Estimates, from a fitted model

Input parameters for Cr2GeS: ML-estimated bulk modulus B = 99 GPa

Input parameters for FeSb2Pr6: ML-estimated bulk modulus B = 37.6 GPa

Input parameters for TmNiGe3: ML-estimated bulk modulus B = 99 GPa

Input parameters for CsBaF3: ML-estimated bulk modulus B = 38.4 GPa

Input parameters for Ag2P (I4/mcm, no. 140): ML-estimated bulk modulus B = 102 GPa